None of the values below was calculated or measured; each is a machine-learned estimate of what the named method would yield. Some random noise has been added.

For the dopant segregation energy (best interface site relative to the semiconductor interior, negative if the interface is preferred) for C occupying one Ge site at the plane of contact between Cr and Ge(001) (remark: an idealized interface), the ML-estimated r2SCAN value is -1.11 eV.
Within the ML-estimated r2SCAN approximation, the interface segregation energy (lowest-energy interface site minus semiconductor bulk site) for Sb on the Si sublattice at the buried interface of TiAl2-covered Si(001) (remark: an idealized interface) takes the value about -0.4 eV.
The ML-estimated r2SCAN prediction for the interfacial segregation energy (energy at the preferred interface site, taking the semiconductor interior as zero) of the Sc interstitial at the Si(001) face beneath a layer of Y (hcp) (remark: an idealized interface) is -2.1 eV.
In the case of the V3Si/SiGe(110) heterointerface hosting Ga occupying one Si site (remark: an idealized interface), the interfacial dopant segregation energy from ML-estimated r2SCAN is -0.5 eV.
When the (Cr_i + Te_Si) complex in diamond cubic elemental silicon (Fd-3m) is treated with ML-estimated HSE06, the binding energy Eb for neutral pair from neutral constituents (positive = bound) is 0.41 eV.
ML-estimated HSE06 predicts the binding energy (positive if they attract) (between neutral defects) for a complex of a vacant Ge site and a substitutional Sb impurity at the Ge site (VGe–SbGe) in rutile GeO2 (P42/mnm, tetragonal) to be 3.5 eV.
The interfacial dopant segregation energy that ML-estimated r2SCAN assigns to Mn at an interstitial site at the buried interface of Hf5Ge3 (Mn5Si3 type)-covered SiGe(001) (remark: an idealized interface) is -2.4 eV.
Q: What is the ML-estimated r2SCAN best-site segregation energy for P occupying one Si site at the interface of Si(001) with an overlayer of Ni2Ga3 (remark: an idealized interface)? A: -0.9 eV.
With ML-estimated HSE06, the E_b for neutral pair from neutral constituents (positive means attraction) for the aluminum–tin complex (Al_{i}–Sn_{Ge}) in diamond-cubic germanium is 0.3 eV.
The impurity-modified work of separation for the Ru(0001)/rock salt-structured TaN(001) junction incorporating Cr at a dose of 2.1e14 cm^-2 (remark: not checked against measurements), according to ML-estimated r2SCAN, is 3.6 J m-2.
Entry for a pair made of substitutional Li and substitutional Sb (Li_Ge–Sb_Ge) in germanium (Ge): ML-estimated HSE06 complex binding energy for neutral defects (> 0 is attractive) = about 1.9 eV.
